Estimates, from a fitted model

For each compound: ML-estimated Poisson's ratio σ; ML-estimated volume per atom [Å³]; ML-estimated maximum zone-centre phonon frequency [cm-1]
Ta5SiC2 | 0.26 13.74 657
Ge0.74Pb0.26 (space group Fd-3m) | 0.26 26.5 262
Ag2S0.98Se0.02 | 0.42 18.99 277
TiZrBN | 0.21 11.52 720
Sc3Al0.44Mg0.66C1.8 | 0.24 16.68 598
Hf2N2O (space group Cmc2_1) | 0.33 13.38 786
PdI0.1Cl1.9 | 0.31 24.2 365
Mo4.896Si2.984Al0.096Ge0.024 | 0.28 14.18 490